* Mg2SnGeAs4 (space group I-4, No. 82), vacant magnesium site, in the growth that favours it most: ML-r2SCAN+rVV10 with HSE06 band edges (remark: further charges may be stable) defect formation energy at mid-gap 1.87 eV
* MgSrSe2 (space group P-4m2, No. 115), interstitial hydrogen, in the growth that favours it most: ML-r2SCAN+rVV10 with HSE06 band edges (remark: further charges may be stable) defect formation energy at mid-gap 1.70 eV
* LiSr(CO3)(OH) (space group Pmn21), Li on Sr's site, in the growth that favours it most: ML-r2SCAN with HSE06 band edges (remark: further charges may be stable) defect formation energy at mid-gap 0.40 eV
* CdSb2 (space group I4122, No. 98), interstitial hydrogen: an ML model of the study of a defect (r2SCAN+rVV10, against HSE06's band edges) (remark: further charges may be stable) ΔH_f of the defect at E_F = E_VBM + E_g/2 in its most favorable growth limit 1.13 eV
* SrCa2Si2O7 (space group Cmcm, No. 63), dysprosium dopant on a calcium site, in the growth that favours it most: ML-r2SCAN with HSE06 band edges (remark: further charges may be stable) defect formation energy at mid-gap -0.91 eV
* MgSc2Se4 (space group P6122, No. 178), nitrogen dopant on a selenium site, in the growth that favours it most: ML-r2SCAN+rVV10 with HSE06 band edges (remark: further charges may be stable) defect formation energy at mid-gap 1.38 eV
* Mg2SiO4 (space group Pbca), interstitial N: an ML model of the study of a defect (r2SCAN, against HSE06's band edges) (remark: further charges may be stable) ΔH_f of the defect at E_F = E_VBM + E_g/2 in its most favorable growth limit 5.99 eV
* SrMoO4 (space group I41/a, No. 88), tantalum dopant on a molybdenum site, in the growth that favours it most: ML-r2SCAN with HSE06 band edges (remark: further charges may be stable) defect formation energy at mid-gap 1.14 eV
* Cu2ZnSnSe4 (space group I-4, No. 82), aluminum dopant on a zinc site, in the growth that favours it most: ML-r2SCAN with HSE06 band edges (remark: further charges may be stable) defect formation energy at mid-gap 0.19 eV
* La2O2(SO4) (space group C2/c, No. 15), carbon dopant on an oxygen site, in the growth that favours it most: ML-r2SCAN with HSE06 band edges (remark: further charges may be stable) defect formation energy at mid-gap 5.10 eV
* CsRbGaAlSe4 (space group C2, No. 5), silicon dopant on a gallium site, in the growth that favours it most: ML-r2SCAN with HSE06 band edges (remark: further charges may be stable) defect formation energy at mid-gap 0.33 eV
* AgHgSI (space group P212121, No. 19), interstitial hydrogen: an ML model of the study of a defect (r2SCAN+rVV10, against HSE06's band edges) (remark: further charges may be stable) ΔH_f of the defect at E_F = E_VBM + E_g/2 in its most favorable growth limit 1.40 eV
* Cu3In2Ga3P2S6 (space group I-42m, No. 121), antimony dopant on a gallium site: an ML model of the study of a defect (r2SCAN, against HSE06's band edges) (remark: further charges may be stable) ΔH_f of the defect at E_F = E_VBM + E_g/2 in its most favorable growth limit 1.52 eV
* GeSb4Te7 (space group P21/m, No. 11), antimony self-interstitial, in the growth that favours it most: ML-r2SCAN+rVV10 with HSE06 band edges (remark: further charges may be stable) defect formation energy at mid-gap 1.67 eV
* TiO2 (space group P21/c, No. 14), iridium dopant on a titanium site, in the growth that favours it most: ML-r2SCAN with HSE06 band edges (remark: further charges may be stable) defect formation energy at mid-gap 1.12 eV
* ZrO2 (space group Pca21, No. 29), fluorine dopant on an oxygen site, in the growth that favours it most: ML-r2SCAN with HSE06 band edges (remark: further charges may be stable) defect formation energy at mid-gap -1.55 eV